Estimates, from a fitted model

Columns: ML-estimated electrical resistivity [μΩ cm]; ML-estimated characteristic Debye temperature [K]; ML-estimated thermal conductivity k [W/(m K)]; ML-estimated enthalpy of formation [eV/atom]
Cu$_9$Ca$_2$Mg$_3$As$_7$ = 88 270 6.4 -0.46
MgV6Sn6 = 163 380 3.1 -0.17
VPrB$_4$ = 58 750 12 -0.65
VSiO = 112 660 9 -1.61
Zr$_3$SiC$_2$ = 36.2 600 28 -1.01
EuSi2Pt4Au = 65 220 13 -0.80
Zr3Ge = 125 280 9 -0.62
YP$_2$Os$_2$ = 66 340 16 -0.83